crystal, method, remark, result
orthorhombic FeP2(001)/cubic Si(100) heterojunction, ML-r2SCAN+rVV10 with HSE06 band edges, -, valence offset (film less substrate) -0.5 eV
monolayer SnS2 on 1T-TaS2, ML-r2SCAN+rVV10 with HSE06 band edges, this method failed a lab check, electron barrier 0.4 eV